## Li3GaSe3 in P21/c
ML-r²SCAN+rVV10 results
effective mass of electrons: 0.69 m0

## Fe3Ni4 in I4/mmm, (107) surface
ML-r2SCAN results
r²SCAN ΔE$_{ads}$(H): -0.66 eV

## a-Si-Lu-O (cation ratio Si:Lu = 58:42)
ML-r²SCAN with HSE06's shift results
remark: a learned potential made the glass; this method failed a lab check
estimated Tauc optical gap: 6.21 eV

## Ba0.5Pb0.5SnO3/KTa0.75Nb0.25O3 on SrTiO3(001)
an ML model of a dielectric-dependent hybrid+SOC results
remark: this method failed a lab check
band offset CBM(KTa$_{0.75}$Nb$_{0.25}$O$_3$) − CBM(Ba$_{0.5}$Pb$_{0.5}$SnO$_3$): -0.11 eV

## Mo1 O3 Pd1 in R$\bar{3}$
ML-HSE06 results
high-frequency dielectric constant ε$_∞$: 11.2

## Al5 Sb3 Te3 in I2$_1$2$_1$2$_1$, vacant tellurium site (Vac$_{Te}$)
ML-DD-RSH-CAM results
remark: further charges may be stable
acceptor level (0/−1) above E$_v$: 1.16 eV

## Ag(001) on NaCl(110) (rock salt structure)
ML-r²SCAN+rVV10 with HSE06 band edges results
n-type barrier height: 2.62 eV

## palladium(001) deposited on Ti-terminated 312 MAX-type titanium silicon carbide (0001)
ML-r²SCAN+rVV10 results
remark: this method failed a lab check
ideal work of separation (W$_{sep}$): 5.77 J m-2

## F9 O3 Ti4 in C2, (11$\bar{1}$)-oriented surface, from the bulk band edges
ML-r²SCAN+U results
ionisation energy: 6.33 eV

## Li2 O15 P2 U3 in I4$_1$/amd
ML-r2SCAN results
modulus of rigidity (G): 26.8 GPa

## crystalline Hf$_3$WC$_4$/amorphous hafnium oxide stack
ML-r2SCAN results
remark: a learned potential made the glass; this method failed a lab check
WF_eff: 3.96 eV

## PbTi$_{0.25}$Ge$_{0.75}$O$_3$/PbZr$_{0.25}$Ge$_{0.75}$O$_3$ on La$_{0.5}$Bi$_{0.5}$AlO$_3$(001)
an ML model of a dielectric-dependent hybrid+SOC results
remark: this method failed a lab check
band offset VBM(PbTi$_{0.25}$Ge$_{0.75}$O$_3$) − VBM(PbZr$_{0.25}$Ge$_{0.75}$O$_3$): 0.11 eV

## amorphous silicon-tellurium-selenium (40 at.% Si, 57 at.% Te and 3 at.% Se)
ML-r²SCAN+D3 results
remark: a learned potential made the glass
ΔE$_f$: 0.00 eV/atom

## Na2SeS in P-3m1
ML-r²SCAN+rVV10 results
effective mass of electrons: 0.34 m0

## lead iodide monolayer contacted by hafnium(10$\bar{1}$0)
ML-r²SCAN+rVV10 results
rigid work of separation: 2.35 J m-2

## magnesium molybdate (MgMoO$_4$) in P2/c
ML-r2SCAN results
compression modulus: 132 GPa

## Sr24V15O60(PO4) in R3m
ML-r2SCAN results
remark: without LO-TO splitting
highest phonon wavenumber at q = 0 (without LO–TO splitting): 983 cm⁻¹

## Mg2 N4 Si1 Sn1 in Pmn2$_1$, indium dopant on a silicon site (In$_{Si}$)
an ML model of the study of a defect (r²SCAN, against HSE06's band edges, with one trapped carrier's self-interaction removed) results
remark: further charges may be stable
mid-gap defect formation energy in the most favourable chemical-potential limit: 2.15 eV

## Ba12Sn3BI15 in C2/m
ML-r²SCAN+rVV10 results
compression modulus: 17.0 GPa

## a-Al$_{24.3}$Hf$_{17.6}$O$_{30.8}$N$_{27.3}$
ML-r²SCAN with HSE06's shift results
remark: a learned potential made the glass; this method failed a lab check
estimated Tauc optical gap: 3.81 eV

## amorphous Ge46Ni32Si22 oxide
ML-r²SCAN with HSE06's shift results
remark: a learned potential made the glass; this method failed a lab check
estimated Tauc optical gap: 4.54 eV

## amorphous Ca0.7La0.3O1.15 on 4H-SiC
ML-r²SCAN with hybrid band edges results
remark: a learned potential made the glass; this method failed a lab check
conduction band offset (Ca$_{0.7}$La$_{0.3}$O$_{1.15}$ relative to 4H-SiC): -0.49 eV

## Si$_{0.46875}$Ge$_{0.53125}$/Si$_{0.375}$Ge$_{0.625}$ on GaAs(110)
ML-HSE06+SOC results
remark: this method failed a lab check
band offset VBM(Si$_{0.46875}$Ge$_{0.53125}$) − VBM(Si$_{0.375}$Ge$_{0.625}$): -0.05 eV

## F2 K1 Mg2 O10 Rb1 Si4 in C2/m
ML-PBEsol results
static dielectric constant κ: 6.37